Estimated by a model fitted to DFT

ML-predicted HSE06 run on periclase (MgO), Lu_Mg-V_Mg complex finished: energy lowering upon pairing, Lu_Mg(+1) + v_Mg(0) → Lu_Mg–v_Mg(+1) = 0.45 eV
estimated HSE06 run on rhombohedral LaAlO3 (R-3c), complex of substitutional Na on the La site and substitutional Y on the La site at nearest-neighbour separation finished: reaction energy gain for Na_La(0) + Y_La(0) → Na_La–Y_La(0) = 0.23 eV